ML-DFT-r2SCAN gives NaSmSi₄(112) surface (I4̄m2) a surface energy γ of 0.66 J m-2.
ML-DFT-r2SCAN gives MnCuP(101̄1) surface (P6̄2m) a surface energy γ of 0.94 J m-2.
ML-DFT-r2SCAN predicts that Hg₄AlAsS₄(100) surface (Cmc2₁) has a surface energy γ of 0.18 J m-2.
ML-r2SCAN+rVV10 gives Mg₂TeCl₂(011̄8) surface (R3̄m) a surface energy γ of 0.30 J m-2.